Estimates only: a machine-learned model predicted what each named method would give, and no value below is a calculation or measurement. Some random noise has been added.

The estimated r2SCAN meta-GGA functional places the work of separation for a film of Pd(001) on W-terminated W₂B(001) (CuAl2 structure) with 3.2 atoms of Cl per square nanometre at the interface (remark: not checked against measurements) at 2.3 J m-2.
We consider the Al(001)-on-HfC(110) (rock salt structure) interface carrying 4.4e14 atoms/cm² of H (remark: not checked against measurements), for which the estimated r2SCAN meta-GGA relaxed film-substrate work of separation is 2.2 J m-2.
When a layer of Pd(001) on a substrate of HfO₂(-111) (baddeleyite structure) with F at a dose of 2.3e14 cm^-2 sandwiched between them (remark: not checked against measurements) is treated with estimated r2SCAN meta-GGA, the relaxed adhesion energy (work per area to split the interface, minimized over which surface keeps the impurity) is 0.91 J m-2.
What does estimated r2SCAN meta-GGA give for the interfacial work of separation of YVO₄(100) (zircon structure) coated with Au(111), with F at an areal density of 3.4 nm^-2 at the boundary (remark: not checked against measurements)? about 0.8 J m-2.
The relaxed separation energy per unit area that estimated r2SCAN+rVV10 assigns to CuPd(110)/HfO₂(101) (tetragonal zirconia structure) with B impurities at 4.5e14 cm⁻² between film and substrate (remark: this method failed a lab check: a work of adhesion's change between two substrates) is 1.48 J m-2.
Note on Al(111) bonded to HfO₂(101) (tetragonal zirconia structure) with 4.5e14 P atoms per square centimetre in between (remark: this method failed a lab check: a work of adhesion's change between two substrates): relaxed separation work (lower of the values for leaving the impurity on the film or on the substrate) with estimated r2SCAN+rVV10 is about 1.05 J m-2.
Estimated r2SCAN+rVV10 predicts the relaxed work of adhesion for the interface between Tl(0001) and MoSi₂(101) (molybdenum disilicide structure) containing 5.3e14 atoms/cm² of O (remark: this method has passed no lab check, and failed one on pairs that react) to be 1.2 J m-2.
The estimated r2SCAN+rVV10 relaxed separation work for AgMg(110) bonded to TiSi-terminated Ti₅Si₃(10-11) (Mn5Si3 structure) with 3.3 F atoms per square nanometre in between (remark: this method has passed no lab check, and failed one on pairs that react) is 1.9 J m-2.
In this work, the impurity-modified work of separation for the Ni(001)/TiO2-terminated SrTiO₃(001) (cubic perovskite structure) interface with a sheet density of 2.6e14 S atoms per cm² (remark: not checked against measurements) at the estimated r2SCAN meta-GGA level is 0.1 J m-2.
For the Sn(100)/Mo₅Si₃(101) (W5Si3 structure) junction incorporating 2.9e14 H atoms per square centimetre (remark: not checked against measurements), the estimated r2SCAN meta-GGA relaxed separation work (lower of the values for leaving the impurity on the film or on the substrate) is 1.49 J m-2.
Note on La(111) on CaF₂(110) (fluorite structure) with 1.3e15 atoms/cm² of S where the two meet (remark: not checked against measurements): relaxed separation work with estimated r2SCAN meta-GGA is about 0.2 J m-2.
If you need the work of separation for the In(101)/Al₂O₃(100) (β-gallia structure) junction incorporating O at 3/4 monolayer coverage (remark: this method failed a lab check: a work of adhesion's change between two substrates), estimated r2SCAN+rVV10 gives about 0.6 J m-2.
The work of separation that estimated r2SCAN+rVV10 assigns to the TiAl(101)/LiCl(110) (rock salt structure) interface with 12.8 atoms of Al per square nanometre (remark: this method failed a lab check: a work of adhesion's change between two substrates) is 0.49 J m-2.
We consider the Au(111)/VSi₂(0001) (C40 structure) boundary decorated with 9.4 atoms/nm² of S (remark: not checked against measurements), for which the estimated r2SCAN meta-GGA relaxed film-substrate work of separation is 0.4 J m-2.
Estimated work of separation (relaxed separated slabs minus the joined interface, per unit area, with the impurity on its preferred side) for Mo(110) bonded to LaOCl(001) (matlockite structure) with 3.6e14 atoms/cm² of S in between (remark: not checked against measurements) (estimated r2SCAN meta-GGA): 0.03 J m-2.
For Ir(111) on ZrO₂(111) (baddeleyite structure) with Si at an areal density of 3.0 nm^-2 trapped beneath the film (remark: this method failed a lab check: a work of adhesion's change between two substrates), we find the estimated r2SCAN+rVV10 film-substrate work of separation (including relaxation, with the impurity remaining on the surface where it is more stable) to be 0.9 J m-2.
For a system consisting of Re(0001) in contact with WO₃(010) (monoclinic tungsten trioxide structure) across an interface containing 8.1 atoms of Cl per square nanometre (remark: not checked against measurements), the estimated r2SCAN meta-GGA relaxed separation energy per unit area is 0.0 J m-2.
The estimated r2SCAN meta-GGA result for the relaxed work of separation of Os(0001) bonded to YF₃(001) (β-YF3 structure) with 1.4e15 S atoms per square centimetre in between (remark: not checked against measurements) is 0.2 J m-2.
